Estimated by a model fitted to DFT

{"formula": "Pna21 ZnGeN2(010) covered by Pm-3m HoTl(110)", "xc": "ML-r2SCAN+rVV10", "remark": "this method failed a lab check: work of separation", "work of separation [J/m²]": 2.25}